# Predictions of a model fitted to DFT for known or invented materials (not first-principles results)

- TbTaO4 [C2/c], Zr on Tb's site: ML-HSE06 hybrid DFT (remark: further charges may be stable; 4f levels left out) (1+/0) donor level above the valence band 4.90 eV
- AgPdTe2 [Cmce]: ML-r2SCAN meta-GGA Drude plasma frequency 3.79 eV
- amorphous Zn82Si18 oxide: ML-r2SCAN meta-GGA (remark: a learned potential made the glass) DC dielectric constant 10.6
- GaP0.375As0.625/Hg0.1875Zn0.6875Cd0.125Se heterostructure, strained to InP (001): ML-HSE06 + spin-orbit coupling (remark: this method failed a lab check) VBO (first layer − the second layer) 0.69 eV
- HfTe2/1L-SnO: ML-r2SCAN+rVV10 unrelaxed interfacial cleavage energy 0.20 J/m2
- CsZnGaGe4Se11 [P-1]: ML-r2SCAN+rVV10 formation enthalpy -0.55 eV per atom
- Y4AgGa3 [Immm]: ML-r2SCAN meta-GGA predicted Eg 0.00 eV
- film of NbB2(10-11) (P6/mmm) on Ba2NF(10-14) (R-3m): ML-r2SCAN+rVV10 (remark: this method failed a lab check) work of separation per unit area 1.34 J/m2
- GdHfF7 [P21/c]: ML-GW (G0W0@r2SCAN) predicted Eg 11.17 eV
- RaSrBiZnO6 [F-43m]: ML-r2SCAN meta-GGA formation enthalpy -1.84 eV per atom
- C12H18O5 [P-1], O vacancy defect, under the most favorable growth conditions for the defect: ML-r2SCAN with HSE06 band edges (remark: further charges may be stable) energy of defect formation with the Fermi level at the gap centre 0.72 eV
- KVO3·H2O(101) surface [Pnma]: ML-r2SCAN meta-GGA VBM depth below vacuum 6.37 eV
- Lu3In3As10F24 [P63mc], (10-10) surface, from the bulk band edges: ML-r2SCAN meta-GGA VBM depth below vacuum 5.23 eV
- Sr3Ag4Sn2 [C2/m]: ML-r2SCAN meta-GGA Drude plasma frequency 3.01 eV
- Ti3Si4Mo2O20 [P-1], Mo and Ti on each other's sites, charge: 0: ML-r2SCAN+rVV10 antisite pair formation energy (nearby sites) 1.56 eV
- CsSrSi2NbH6F22 [P1]: ML-r2SCAN meta-GGA K0 13.5 GPa